compound	space group	functional	bulk modulus B_0 [GPa]
BaLa2Ag3	P4/mmm	ML-r²SCAN	41
orthorhombic Ti7C6N	Immm, orthorhombic	ML-r²SCAN	273
Ga7B7Ru6	R3	ML-r²SCAN	198
Cr2O2(O2)	P-4m2	ML-r²SCAN	192
monoclinic Gd2NiO4	P21/c, monoclinic	ML-r2SCAN+rVV10	148
Ba4AlGeIr2	Pmm2	ML-r²SCAN	26
CaCoFeO4	C2221	ML-r2SCAN+U	133
monoclinic C5H4N2S5Sr	P21/c, monoclinic	ML-r2SCAN+rVV10	17